Neural-network predictions for known or invented materials:

| formula | space group | theory | bulk modulus [GPa] |
|---|---|---|---|
| SrAu3Ga | P4/nmm | ML-DFT (r2SCAN) | 79 |